ML estimates:

We ran ML-r²SCAN on Sr2CaSnO6 (space group P21/c, monoclinic) (at 300 kelvin) and found that its four phonon percent of heat carrying phonons scattering is 8.3.
We ran ML-r2SCAN+rVV10 on a (110)-oriented surface of Y2SbAs (space group I-42d, tetragonal) and found that its tensile surface stress averaged over directions is 0.78 N/m.
When Pa2VCr2 (space group P63mc, hexagonal) is calculated with ML-r²SCAN, the lowest plasma frequency is 2.20 eV.
We ran ML-r2SCAN+rVV10 on Sr3LaZn4Bi6 (space group Cmcm, orthorhombic) and found that its absorption of a small sphere in water (400 to 700 nm) is 10.4 μm²/μm³.